A fitted model's guesses for possibly hypothetical materials (not first-principles results).

- Au3S4V (space group P-43m): ML-DFT-r2SCAN maximum longitudinal piezoelectric strain constant 8 pC/N
- Al2CoGe3Br14 (space group Cmm2): ML-r²SCAN+rVV10 and r²SCAN IR intensity of the most intense mode 675 km/mol
- AlLiP2S6 (space group Fdd2): ML-DFT-r2SCAN largest ωLO among the polar modes 618 1/cm
- CuRu2Ti3 (space group Cmmm): ML-DFT-r2SCAN interconnect figure of merit ρλ 13 ×10⁻¹⁶ Ω m²
- Si4VW3 (space group Pmm2): ML-DFT-r2SCAN imaginary part of the interband dielectric function at 1.25 eV 29
- In4Mg3Sn4 (space group C2/m): ML-DFT-r2SCAN imaginary part of the interband dielectric function at 0.5 eV 170
- CuV4 (space group R-3m): ML-DFT-r2SCAN small-sphere absorption in water over the 700–1350 nm range 3.8 μm²/μm³
- Ba3GeMnO4S4Si (space group P1): ML-DFT-HSE06 estimated Eg^dir 3.7 eV